A fitted model's guesses for real and hypothetical materials (not calculations):

Calculations on osmium disilicide (space group P4/mmm, #123) with ML-r²SCAN yield a second-order elastic constant C44 of 143.4 GPa.

With ML-r²SCAN, we obtain for Ba4 C5 Pt3 (space group C2/m, #12) a second-order elastic constant C44 of 17.4 GPa.